WSi2(101) (molybdenum disilicide structure) with a Ga(010) overlayer
functional: ML-r2SCAN+rVV10
remark: this method failed a lab check
work of separation: 2.33 J/m²

Sr-terminated SrSnO3(010) (orthorhombic perovskite structure) with a Nb(110) overlayer
functional: ML-r2SCAN+rVV10
remark: this method failed a lab check
work of separation: 1.32 J/m²

MoO2(−101) (tugarinovite structure) with a Cd(0001) overlayer
functional: ML-r2SCAN+rVV10
remark: this method failed a lab check
work of separation: 0.61 J/m²

RuO2(100) (rutile structure) with a Ru(0001) overlayer
functional: ML-r2SCAN+rVV10
remark: this method failed a lab check
work of separation: 2.89 J/m²

SrVO3(110) (cubic perovskite structure) with an Os(0001) overlayer
functional: ML-r2SCAN+rVV10
remark: this method failed a lab check
work of separation: 1.55 J/m²

VC(110) (rock salt structure) with a TiN(001) overlayer
functional: ML-r2SCAN+rVV10
remark: this method failed a lab check
work of separation: 3.04 J/m²

InTaO4(010) (wolframite structure) with a RuAl(110) overlayer
functional: ML-r2SCAN+rVV10
remark: this method failed a lab check
work of separation: 1.70 J/m²

Ga2O3(010) (β-gallia structure) with a W(110) overlayer
functional: ML-r2SCAN+rVV10
remark: this method failed a lab check
work of separation: 3.05 J/m²

ReB2(10−10) (rhenium diboride structure) with a Pd(001) overlayer
functional: ML-r2SCAN+rVV10
remark: this method failed a lab check
work of separation: 4.79 J/m²

MoN(10−11) (δ-MoN structure) with a Ca(111) overlayer
functional: ML-r2SCAN+rVV10
remark: this method failed a lab check
work of separation: 2.50 J/m²

Sr-terminated SrMoO3(001) (cubic perovskite structure) with a W(110) overlayer
functional: ML-r2SCAN+rVV10
remark: this method failed a lab check
work of separation: 1.46 J/m²

Sn-terminated CaSnO3(010) (orthorhombic perovskite structure) with a Pd(001) overlayer
functional: ML-r2SCAN+rVV10
remark: this method failed a lab check
work of separation: 1.88 J/m²

ReB2(11−20) (rhenium diboride structure) with a V(110) overlayer
functional: ML-r2SCAN+rVV10
remark: this method failed a lab check
work of separation: 6.03 J/m²

MoN(10−11) (δ-MoN structure) with a NiAl(110) overlayer
functional: ML-r2SCAN+rVV10
remark: this method failed a lab check
work of separation: 3.02 J/m²

PtCoO2(11−20) (delafossite structure) with a CuZn(110) overlayer
functional: ML-r2SCAN+rVV10
remark: this method failed a lab check
work of separation: 2.31 J/m²

C-terminated WC(0001) (tungsten carbide structure) with a Hf(0001) overlayer
functional: ML-r2SCAN+rVV10
remark: this method failed a lab check
work of separation: 6.59 J/m²

NiGe(111) (MnP structure) with a Na(110) overlayer
functional: ML-r2SCAN+rVV10
remark: this method failed a lab check
work of separation: 1.40 J/m²

MgF2(101) (rutile structure) with a Ce(001) overlayer
functional: ML-r2SCAN+rVV10
remark: this method failed a lab check
work of separation: 0.83 J/m²

Ti-terminated Ti2SC(0001) (211 MAX structure) with a Pt3Sn(111) overlayer
functional: ML-r2SCAN+rVV10
remark: this method failed a lab check
work of separation: 4.88 J/m²

AlN(11−20) (wurtzite structure) with an Ag(001) overlayer
functional: ML-r2SCAN+rVV10
remark: this method failed a lab check
work of separation: 1.20 J/m²

Ir(111) on VB(111) (CrB structure)
functional: ML-r2SCAN+rVV10
remark: this method failed a lab check
work of separation: 5.33 J/m²

LiYF4(101) (scheelite structure) with a TiN(001) overlayer
functional: ML-r2SCAN+rVV10
remark: this method failed a lab check
work of separation: 0.71 J/m²

WSi-terminated W5Si3(110) (W5Si3 structure) with an Al(111) overlayer
functional: ML-r2SCAN+rVV10
remark: this method failed a lab check
work of separation: 3.49 J/m²

MgF2(110) (rutile structure) with a V(110) overlayer
functional: ML-r2SCAN+rVV10
remark: this method failed a lab check
work of separation: 0.90 J/m²

CaF2(110) (fluorite structure) with a Co(0001) overlayer
functional: ML-r2SCAN+rVV10
remark: this method failed a lab check
work of separation: 0.55 J/m²

TaB(111) (CrB structure) with a Pb(001) overlayer
functional: ML-r2SCAN+rVV10
remark: this method failed a lab check
work of separation: 1.73 J/m²

Rh(001) on B-ended ZrB2(0001) (aluminium diboride structure)
functional: ML-r2SCAN+rVV10
remark: this method failed a lab check
work of separation: 5.79 J/m²

Pb(111) on SrMoO4(112) (scheelite structure)
functional: ML-r2SCAN+rVV10
remark: this method failed a lab check
work of separation: 0.38 J/m²

Cu(001) on TiO2(110) (rutile structure)
functional: ML-r2SCAN+rVV10
remark: this method failed a lab check
work of separation: 1.36 J/m²

RuO2(110) (rutile structure) with an Au(001) overlayer
functional: ML-r2SCAN+rVV10
remark: this method failed a lab check
work of separation: 1.34 J/m²

OsB2(110) (ruthenium diboride structure) with a Pd(001) overlayer
functional: ML-r2SCAN+rVV10
remark: this method failed a lab check
work of separation: 4.15 J/m²

Al2SiO5(001) (andalusite structure) with a Pt3Sn(111) overlayer
functional: ML-r2SCAN+rVV10
remark: this method failed a lab check
work of separation: 0.97 J/m²